Machine-learning estimates for materials that may not exist:

Calculations on orthorhombic LaSc3B24 in Cmmm with ML-r²SCAN yield a σ_abs/V for a small spherical nanoparticle in water at λ = 400–700 nm of 9.5 μm²/μm³. Calculations on tetragonal ordered Ru2CoGe0.5Si0.5 in P-4m2 with ML-r²SCAN yield a σ_abs/V for a small spherical nanoparticle in water at λ = 400–700 nm of 10.7 μm²/μm³. Calculations on orthorhombic Sc2InN in Cmcm with ML-r2SCAN+rVV10 yield a σ_abs/V for a small spherical nanoparticle in water at λ = 400–700 nm of 16.6 μm²/μm³. With ML-r²SCAN, we obtain for monoclinic Sr2Mg3Rh2 in C2/m a σ_abs/V for a small spherical nanoparticle in water at λ = 400–700 nm of 25.2 μm²/μm³. Calculations on tetragonal Nb2CrO5 in P4/ncc with ML-r²SCAN yield a σ_abs/V for a small spherical nanoparticle in water at λ = 400–700 nm of 11.7 μm²/μm³. With ML-r²SCAN, we obtain for orthorhombic RhIr3ZnB3 in Pmmm a σ_abs/V for a small spherical nanoparticle in water at λ = 400–700 nm of 13.2 μm²/μm³. Calculations on orthorhombic HfRh in Immm with ML-r²SCAN yield a σ_abs/V for a small spherical nanoparticle in water at λ = 400–700 nm of 13.6 μm²/μm³. Calculations on Sc5Mn5AlSnGe4 in Cm with ML-r²SCAN yield a σ_abs/V for a small spherical nanoparticle in water at λ = 400–700 nm of 14.8 μm²/μm³. Calculations on tetragonal Mg4Ti in I4/mmm with ML-r²SCAN yield a σ_abs/V for a small spherical nanoparticle in water at λ = 400–700 nm of 8.43 μm²/μm³. Calculations on YSc2Cu4Si4 in Immm with ML-r²SCAN yield a σ_abs/V for a small spherical nanoparticle in water at λ = 400–700 nm of 11.7 μm²/μm³. Calculations on Sc4Ru2GaZn in R-3m with ML-r²SCAN yield a σ_abs/V for a small spherical nanoparticle in water at λ = 400–700 nm of 14.1 μm²/μm³. Calculations on tetragonal Y7TaZn12Ir3Ru2Au9 in I4mm with ML-r²SCAN yield a σ_abs/V for a small spherical nanoparticle in water at λ = 400–700 nm of 18.4 μm²/μm³.